Machine-learning estimates, not calculations

wurtzite AlN, Cl atom occupying a N site next to the N vacancy by surrogate HSE06 (remark: shallow levels aren't counted) → transition level above valence band (+1/0) 4.28 eV
2H-WSe2 (P63/mmc), complex of substitutional silver on the tungsten sublattice and a hydrogen interstitial by ML-estimated HSE06 (remark: shallow levels aren't counted) → thermodynamic 0/-1 level above the valence band 0.52 eV
zinc-blende GaAs, As on the Ga site next to Cl substituting for As by estimated HSE06 (remark: shallow levels aren't counted) → ε(+2/+1) referenced to the valence band edge 0.86 eV
germanium, Si in place of one Ge atom next to interstitial Cr by surrogate HSE06 (remark: shallow levels aren't counted) → location of ε(+1/0) above the valence band edge 0.7 eV
polar orthorhombic HfO2, Br substituting for O next to Y replacing a Hf atom by ML-HSE06 (remark: shallow levels aren't counted) → E(+3/+2) − E_VBM 0.35 eV
diamond, complex of Al on the C sublattice and the Sb-on-C substitution at nearest-neighbour separation by ML-estimated HSE06 (remark: shallow levels aren't counted) → +2/+1 level, VBM-referenced 1.48 eV
zircon-type HfSiO4, nearest-neighbor pair of interstitial Co and P in place of one Si atom by ML-estimated HSE06 (remark: shallow levels aren't counted) → transition level above valence band (+4/+3) 0.47 eV
4H-SiC, nearest-neighbour configuration of the F interstitial and a single Pd atom replacing C by ML-estimated HSE06 (remark: shallow levels aren't counted) → (-1/-2) level measured from the valence band maximum 2.6 eV
cubic BN, nearest-neighbour configuration of Be substituting for B and the P_B substitutional defect by ML-predicted HSE06 (remark: shallow levels aren't counted) → transition level above valence band (+1/-1) 4.94 eV
HfZrO4 (Pc), nearest-neighbor pair of a Cu_i interstitial and carbon at an oxygen site, an ordered alloy by ML-estimated HSE06 (remark: shallow levels aren't counted) → transition level above valence band (+3/+1) 2.77 eV
zincite (ZnO), Mg on Zn's site next to Mn on Zn's site by surrogate HSE06 (remark: shallow levels aren't counted) → thermodynamic +2/+1 level above the valence band 0.19 eV
Si-I, interstitial Co paired with the Se-on-Si substitution at nearest-neighbour distance by ML-predicted HSE06 (remark: shallow levels aren't counted) → transition level above valence band (+2/+1) 0.12 eV